Estimates, from a fitted model

For each compound: ML-estimated in-plane lattice constant [ångströms]; ML-estimated modulus of rigidity [gigapascals]; ML-estimated average atomic volume [Å^3]; ML-estimated highest phonon frequency [cm⁻¹]
CoSb₂S₄ (I4̄, No. 82) 7.90 15.0 21.9 357
Ba₀.₃Ti₀.₇ (R3̄m, No. 166) 5.454 14.9 28.0 247
NdNiBi (F-43m) 6.55 43.3 23.4 161
PtScTi (P-62m) 6.168 45.0 17.75 287
Sr₂HN (R3̄m, No. 166) 5.278 32.1 19.74 837
In0.6Ga0.4NO0.026C0.06 (P63mc) 4.350 72 13.48 825
LaOZn (P6₃/mmc, No. 194) 4.074 39.2 18.75 407
LuB₀.₉Si₀.₁Pd₃ (Pm3̄m, No. 221) 4.322 59 14.11 517
SrCdSn (P6̄2m, No. 189) 6.62 27.4 29.0 158
Ni₀.₉₇Sn₀.₀₃ (Fm3̄m, No. 225) 4.886 79 11.13 293
YRh₃.₇Ni₀.₃B₄ (P4₂/nmc, No. 137) 5.583 102 11.47 695
SeCoP (P6₃/mmc, No. 194) 5.670 112 14.76 424
Ca₂AgCoS₂ (P4₂/mnm, No. 136) 6.129 28.9 21.0 341
PrAl₂Ge₂ (I4/mmm, No. 139) 4.235 36.2 21.7 334
NiF (Fm3̄m, No. 225) 4.043 39.5 10.67 358
P₂WO₆ (P4₂/mnm, No. 136) 6.50 33.0 13.25 1176
CsK(NH₂)₂ (P6₂22, No. 180) 7.22 10.2 15.35 2973
Tl₂MnCl₆ (Fm3̄m, No. 225) 9.39 9.0 25.5 343
Cs3P (P63/mmc) 7.39 4.96 44.0 173
AlH (Fm-3m) 4.321 31.0 11.81 1242
Rb3H5Pt (P4/mbm) 8.28 9.8 20.0 1579
ErNi₂B₂N (I4/mmm, No. 139) 3.608 90 10.51 955
Ba₀.₈₃Sr₀.₁₇MnO₃ (R3̄m, No. 166) 5.709 58 13.01 652